Approximate values from a learned model (not first-principles results):

## cubic ZrTaOs$_{2}$ (#221)
ML-r2SCAN results
interband ε2 (0.5 eV): 50

## monoclinic Mg$_{2}$Cu$_{2}$Ge$_{7}$ (#12)
ML-r2SCAN results
interband ε2 (0.5 eV): 38.1

## rhombohedral Ta$_{16}$B$_{3}$H$_{8}$CN$_{4}$ (#166)
ML-r2SCAN results
interband ε2 (0.5 eV): 60

## NdRu₃B₂ (P6/mmm)
ML-r2SCAN results
interband ε2 (0.5 eV): 65

## orthorhombic Sc$_{6}$NiPt$_{5}$ (#65)
ML-r2SCAN results
interband ε2 (0.5 eV): 25.5

## LaAu9In2 (R-3m)
ML-r2SCAN results
interband ε2 (0.5 eV): 104

## tetragonal TaMg$_{9}$Sn$_{2}$ (#123)
ML-r2SCAN results
interband ε2 (0.5 eV): 50

## rhombohedral PtNi$_{4}$Zn$_{2}$ (#166)
ML-r2SCAN results
interband ε2 (0.5 eV): 87

## tetragonal Pt$_{2}$NiGa (#139)
ML-r2SCAN results
interband ε2 (0.5 eV): 40.5

## hexagonal Gd$_{5}$Bi$_{3}$ (#193)
ML-r2SCAN results
interband ε2 (0.5 eV): 27.6

## trigonal Ca$_{2}$Pd$_{5}$GaSi$_{2}$ (#164)
ML-r2SCAN results
interband ε2 (0.5 eV): 67

## LiFe16Al15 (Fm-3m)
ML-r2SCAN results
interband ε2 (0.5 eV): 79